Estimated by a model fitted to DFT

At the estimated r2SCAN+rVV10 level, orthorhombic Sr2Ta2O7 (010) on a monoclinic LaTaO4 (001) substrate shows an ideal work of separation (W_sep) of 1.5 J/m2.
According to estimated r2SCAN+rVV10, hexagonal Ho (10-10) on an orthorhombic V2B3 (111) substrate has an ideal work of separation (W_sep) of 3.8 J/m2.
According to estimated r2SCAN+rVV10, tetragonal SrTiN2 (001) on an orthorhombic Ca2Si (001) substrate has an ideal work of separation (W_sep) of 0.9 J/m2.
According to estimated r2SCAN+rVV10, orthorhombic Fe3Al2Si4 (010) on a body-centered cubic Nb (110) substrate has an ideal work of separation (W_sep) of 3.8 J/m2.
According to estimated r2SCAN+rVV10, Pm-3m Ca3BiN(100) on Fm-3m KCl(100) has an ideal work of separation (W_sep) of 0.4 J/m2.
According to estimated r2SCAN+rVV10, cubic K2PtCl6 (111) on a cubic Li2S (111) substrate has an ideal work of separation (W_sep) of 0.5 J/m2.
At the estimated r2SCAN+rVV10 level, Fm-3m KH(110) on Pmc21 InGaN2(110) [wurtzite (10-10)] shows an ideal work of separation (W_sep) of 1.4 J/m2.
According to estimated r2SCAN+rVV10, monoclinic NbAs2 (001) on a cubic Cu3TaSe4 (110) substrate (remark: this method failed a lab check: work of separation) has an ideal work of separation (W_sep) of 1.1 J/m2.
According to estimated r2SCAN+rVV10, Pm-3m SrMg(111) on Pm-3m KMgH3(110) (remark: this method failed a lab check: work of separation) has an ideal work of separation (W_sep) of 0.7 J/m2.
According to estimated r2SCAN+rVV10, cubic Sc3InN (100) on a hexagonal ScB2 (11-20) substrate has an ideal work of separation (W_sep) of 2.9 J/m2.
At the estimated r2SCAN+rVV10 level, cubic SnF3 (100) on a cubic NaBr (110) substrate shows an ideal work of separation (W_sep) of 0.5 J/m2.
At the estimated r2SCAN+rVV10 level, Fddd TiSi2(111) on Fm-3m Al(100) shows an ideal work of separation (W_sep) of 1.9 J/m2.
According to estimated r2SCAN+rVV10, orthorhombic Si2N2O (100) on a palmierite-type Ba3P2O8 (0001) substrate has an ideal work of separation (W_sep) of 0.8 J/m2.
According to estimated r2SCAN+rVV10, cubic ZrB12 (110) on a tetragonal NbP (103) substrate has an ideal work of separation (W_sep) of 2.7 J/m2.
According to estimated r2SCAN+rVV10, F-43m NbFeSb(110) on R-3m Ba2NF(10-14) has an ideal work of separation (W_sep) of 1.5 J/m2.
According to estimated r2SCAN+rVV10, P6/mmm YSi2(10-11) on R-3m RbNdSe2(0001) (remark: this method failed a lab check: work of separation) has an ideal work of separation (W_sep) of 0.3 J/m2.
According to estimated r2SCAN+rVV10, hexagonal YGa2 (0001) on an orthorhombic TiGe2 (010) substrate has an ideal work of separation (W_sep) of 2.5 J/m2.
At the estimated r2SCAN+rVV10 level, Ru (0001) on a TaN-terminated TaN (10−11) (tungsten carbide type) substrate (remark: this method has passed no lab check, and failed one on pairs that react) shows a separation work of 4.1 J/m2.
According to estimated r2SCAN+rVV10, hexagonal SrP (10-10) on a ReO3-type UO3 (110) substrate has an ideal work of separation (W_sep) of 1.9 J/m2.
At the estimated r2SCAN+rVV10 level, hexagonal Zr5Si3 (0001) on a rhombohedral KLuS2 (0001) substrate (remark: this method failed a lab check: work of separation) shows an ideal work of separation (W_sep) of 1 J/m2.
According to estimated r2SCAN+rVV10, orthorhombic FeB (110) on a CuAu-I-type MnPt (001) substrate has an ideal work of separation (W_sep) of 4.2 J/m2.
According to estimated r2SCAN+rVV10, cubic SrMg (110) on a monoclinic Ta2Te3 (20-1) substrate has an ideal work of separation (W_sep) of 1.2 J/m2.
According to estimated r2SCAN+rVV10, R-3 ZnPdF6(0001) on P3121 Se(10-10) has an ideal work of separation (W_sep) of 0.5 J/m2.
At the estimated r2SCAN+rVV10 level, cubic Mo3Ge (110) on a hexagonal CdSe (11-20) substrate (remark: this method failed a lab check: work of separation) shows an ideal work of separation (W_sep) of 2.3 J/m2.